Estimates, from a fitted model

For each compound: ML-estimated volume per atom [Å³]; ML-estimated Debye temperature Θ_D [K]; ML-estimated highest optical mode frequency [cm⁻¹]
BaSn3Ag is 28.3, 207, 158
GaSb3Se2BrCl9 is 29.6, 154, 381
AlCo2S2Cl5O (P2_1/c) is 23.1, 203, 776
Mn3Rh2Si3O12 is 10.56, 542, 927
BiH6C6TeNO8 is 11.74, 240, 3083
KGe2As3O12 is 13.43, 424, 995
Ni20H12Te3 is 9.10, 370, 975
Yb2Te4O11 is 14.99, 274, 811
Ni2Ge0.97Ti0.03O4 is 9.94, 587, 764
TlSr2YEu2O7 is 16.04, 336, 609
TbAsH4O6 is 10.70, 375, 2535
H2C5S0.9NO0.1 is 11.88, 265, 3310
DyCoPd9Pb is 15.84, 251, 218
Cs6Bi21Te34Cl is 36.7, 139, 145
Si8N4Cl3 is 17.44, 442, 893
Na2InH2Cl5O is 20.6, 204, 1630